Estimates for ideal, clean interfaces

[ML-estimated r2SCAN+rVV10] Cr₃C (001) [Pnma]/La (0001) [P6₃/mmc] interface: work of separation = 3.2 J m-2
[ML-estimated r2SCAN+rVV10] YGe₃ (010) [Cmcm]/TiSb₂ (101) [I4/mcm] interface: work of separation = 1.91 J m-2
[ML-estimated r2SCAN+rVV10] V₃Si (111) [Pm3̄n]/W (110) [Im3̄m] interface: work of separation = 5.04 J m-2
[ML-estimated r2SCAN+rVV10] Ni₃Ge (110) [Pm3̄m]/AlSb (110) [F4̄3m] interface (remark: this method failed a lab check: work of separation): work of separation = 3.03 J m-2
[ML-estimated r2SCAN+rVV10] Pm-3m HfRu(110) on I41/amd HfSiO4(101) (remark: this method failed a lab check: work of separation): work of separation = 2.22 J m-2
[ML-estimated r2SCAN+rVV10] Pmmn Cu3Al(100) on Pnma TiSi(110): work of separation = 2.55 J m-2
[ML-estimated r2SCAN+rVV10] Ba₂Nb₅O₉ (001) [P4/mmm]/SrF₂ (111) [Fm3̄m] interface (remark: this method failed a lab check: work of separation): work of separation = 0.7 J m-2
[ML-estimated r2SCAN+rVV10] Pt₂Si (100) [I4/mmm]/BaZrN₂ (001) [P4/nmm] interface (remark: this method failed a lab check: work of separation): work of separation = 1.17 J m-2